Properties predicted by machine learning for real and hypothetical materials

Formula, Space group, Functional, Birefringence
MnBiTeO6, P-31c, ML-r2SCAN+U and HSE06, 0.121
LaCaB3O7, P21/m, ML-HSE06 hybrid DFT, 0.035
Bi2Ni2O5, P42/m, ML-r2SCAN+U, 0.121
CuIn3Sb2Te2, P-4m2, ML-HSE06 hybrid DFT, 0.066
ordered Sc0.5Ga0.5N, Pna21, "ML-r2SCAN, of the electrons alone, at long wavelengths", 0.061
CuAlTeS, P63cm, ML-HSE06 hybrid DFT, 0.033
Sr3Ho2O6, Pmm2, ML-r2SCAN meta-GGA, 0.035
Fe4H4SeO7, Pmn21, "ML-HSE06, on the structure from r2SCAN+U, of the electrons alone, at long wavelengths", 0.145
Rb2GeSe3, C2/m, ML-r2SCAN and r2SCAN+rVV10, 0.196
Bi3GaTe6, P21/c, ML-HSE06 hybrid DFT, 0.644
Sr3(BO3)2, P1, ML-r2SCAN meta-GGA, 0.064
YBi2O4Cl, C2, ML-HSE06 hybrid DFT, 0.148